Estimates, from a fitted model

# ML-estimated band gap [eV]; ML-estimated electronic dielectric constant; ML-estimated enthalpy of formation [eV/atom]
Fe1.95Si1.05O4 (Fd-3m) = 2.82 3.75 -2.2
ZnW0.5Mo0.5O4 = 3.44 4.12 -2.0
TiBa2B4S10 = 2.01 5.5 -1.2
Co1.9Mn0.1GeO4 = 3.13 4.09 -1.7
Cd12Ge17Ga8O58 = 3.99 3.53 -1.9
BeZn2Te3 = 2.76 7.2 -0.54
Si0.02Ge0.98 = 0.74 16.0 -0.03
Ge0.2Te0.1Pb0.9Se0.8 = 0.47 19.9 -0.40
Ag2SrSi0.85Ge0.15S4 = 2.10 5.7 -1.0
BaBi2O6Zr = 2.87 5.4 -2.4
ErInSb2O8 = 3.59 3.91 -2.2
CrBi0.03Sb0.97S3 = 0.93 11.1 -0.60
GeS0.94Se0.06 = 1.57 11.2 -0.35
Cs2VKS4 = 2.32 3.90 -1.3
La2SnSe5 = 0.77 11.5 -1.6
Li0.01Na0.99H3S2O6 = 6.64 2.48 -1.3
Al0.9Ga0.1N = 5.67 4.23 -1.6
Cu13P3WS16 = 2.03 7.4 -0.39
SnTl4Hf3Se9 = 0.93 10.2 -1.0
MgBaCs4C2O8 = 5.25 2.78 -2.3
lanthanum sulfide bromide = 3.67 4.96 -2.5
RbFeS2O8 = 2.57 2.94 -1.8
Cr0.49Ga0.51CuO2 = 2.95 5.4 -1.7
Sr2.95Ca0.05SmRhO6 = 2.42 4.39 -2.8
Au0.06Cu2.94O4V = 1.20 7.3 -1.3
K2As2Mo3O12 = 2.90 3.49 -1.9
Na2SrGe0.15Sn0.85S4 = 3.20 4.39 -1.4
MnC2Se2O2 = 3.00 4.40 -0.71
CsI3Pb0.4Sn0.6 = 1.31 6.7 -1.1
Cs3.68Rb0.32Zn2Sb2Se7 = 2.15 4.85 -1.0
Na2TeI2Br4 = 1.85 4.73 -0.9
In5Nb4Te13 = 0.23 15.1 -0.44